Values estimated by a neural network for real and hypothetical materials:

Formula  Symmetry  Functional  Result
monoclinic K2WF6  C2/m, no. 12  ML-r2SCAN+U  bulk modulus 29 GPa
Li2RaSnS4  Pc  ML-DFT-r2SCAN  longitudinal wave velocity 3.8 km s⁻¹
BaCuVF7  P21/c  ML-DFT-r2SCAN  band-gap shift per unit pressure -11 meV/GPa
triclinic Sr4Ti4O11  P1, no. 1  ML-r2SCAN+U  shear sound velocity 4.1 km s⁻¹